Estimated by a model fitted to DFT

compound	functional	remark	result
Os(0001) on WB(112) (α-MoB structure)	estimated r2SCAN+rVV10	this method has passed no lab check, and failed one on pairs that react	reversible work per unit area to separate the interface into two free surfaces 5.3 J/m²
tetragonal MnIr(112) grown on zinc-blende BN(100)	estimated r2SCAN+rVV10	this method failed a lab check: work of separation	work per unit area to separate the interface into two free surfaces 3.3 J/m²